Estimates from a network trained on simulations (not calculations):

Q: What does ML-r2SCAN+rVV10 give for tetragonal BeHg₄Te₅ (I4̄, #82)?
A: The modulus of rigidity is 17 GPa.

Q: What does ML-r2SCAN+rVV10 give for orthorhombic BaLaLiSe₃ (Cmcm, #63)?
A: The modulus of rigidity is 21 GPa.

Task: estimate the ML-r²SCAN result for tetragonal IrLa₅Yb (P4/mmm, #123).
Answer: modulus of rigidity 16 GPa

Task: estimate the ML-r²SCAN result for YbGaO3 (C2/c).
Answer: modulus of rigidity 62 GPa

Task: estimate the ML-r²SCAN result for triclinic MnNb₂O₆ (P1̄, #2).
Answer: modulus of rigidity 54 GPa

Q: What does ML-r²SCAN give for tetragonal B₂Ru₅Ta₂Ti (P4/mbm, #127)?
A: The modulus of rigidity is 164 GPa.

Task: estimate the ML-PBEsol result for cubic Au₂PaSb (Fm3̄m, #225).
Answer: modulus of rigidity 18 GPa

Q: What does ML-r²SCAN give for Sc6Mn10In3Ge14Rh9 (R3m)?
A: The modulus of rigidity is 51 GPa.

Q: What does ML-r²SCAN give for orthorhombic Ni₂Pt₅Rh (Pbam, #55)?
A: The modulus of rigidity is 94 GPa.

Task: estimate the ML-r²SCAN result for triclinic Au₂Cd₃CuSc₄Ti₂ (P1, #1).
Answer: modulus of rigidity 38 GPa

Task: estimate the ML-r²SCAN result for hexagonal Ir₃LaNd₂S₁₁ (P6̄m2, #187).
Answer: modulus of rigidity 37 GPa

Task: estimate the ML-r²SCAN result for Mg2PdAu (Fm-3m).
Answer: modulus of rigidity 33 GPa